Properties predicted by machine learning for possibly hypothetical materials

[ML-r2SCAN] BaCu3NbO5 (P-1): hole mass = 4 m_e
[ML-r2SCAN] SnSr2Cu (P4mm): plasma frequency = 2.7 eV
[ML-r2SCAN] BaZnAs2O5 (Cm), T = 300 K: isotopically pure lattice thermal conductivity = 1.8 W/(m K)
[ML-r2SCAN+rVV10] BaBeAsH (P3m1), (11-20) slab: surface energy = 0.8 J/m2
[ML-PBEsol] Sc3V7Pb8 (I4/m): formation energy = 0.0 eV/atom
[ML-r2SCAN] Ag8GeS6 (Pmn21): bulk modulus = 51 GPa
[ML-r2SCAN+rVV10 with HSE06 band edges] Ir(001) deposited on rock salt-type BaO(110): electron barrier = 1.0 eV
[ML-r2SCAN] VFe2Co8Ni4Ge8 (P-42m): shear modulus = 72 GPa
[an ML model of the study of adsorption in HSE06 (starting from r2SCAN's structures)] Cu5Ge4 (C2), (20-1) slab: adsorption energy of S by HSE06 = -0.6 eV
[ML-r2SCAN] wurtz-stannite CCdTS, (010) slab: ionization potential = 5.2 eV
[ML-r2SCAN+rVV10] Pu6As3PS2 (C2/m), (100) surface: work function = 3.4 eV
[ML-r2SCAN] PbAl2S4 (Cccm), T = 300 K: isotopically pure lattice thermal conductivity = 1.3 W/(m K)
[ML-HSE06] CaCo3Si2 (P-62m): predicted band gap = 0.0 eV
[ML-r2SCAN+rVV10 with HSE06 band edges] fcc Cu(110)/rhombohedral IrF3(0001) interface (remark: this method failed a lab check): electron barrier = 2.1 eV
[ML-r2SCAN on a learned potential's paths] HfSc5ZnCoSi6Pd2 (R3m), Sc migration by the vacancy mechanism, path: the easiest: migration barrier = 1.9 eV
[ML-r2SCAN+U] Ba2FeCrO5 (P-62m), neutral O vacancy, O-rich: formation energy = 4.3 eV
[ML-PBEsol] MnVGe (Pnma): resistivity at 300 K = 71 μΩ cm
[ML-r2SCAN] FrPbIn (C2221), (130) surface: surface energy = 0.2 J/m2
[ML-r2SCAN] HgCa2(TaO4)2 (P21), (001) slab: ionization potential = 6.3 eV
[ML-r2SCAN+rVV10] Bi2O3 (bismuth(III) oxide) (R-3c), (10-17) slab: surface energy = 0.4 J/m2
[ML-r2SCAN] Sr3Nb4O8Te (P21/m), T = 300 K: isotopically pure lattice thermal conductivity = 8 W/(m K)
[ML-r2SCAN] Li6O2(O2) (P-3m1): formation energy = -1.8 eV/atom
[ML-HSE06 with spin–orbit coupling] InP0.125As0.875–Al0.8125Ga0.1875As0.4375Sb0.5625 heterointerface, strained to GaAs0.25Sb0.75 (001) (remark: this method failed a lab check): electron barrier from the first layer into the second = 1.1 eV
[ML-r2SCAN] Ir3Cu on amorphous ZrO2 (remark: a learned potential made the glass; this method failed a lab check): effective work function = 4.7 eV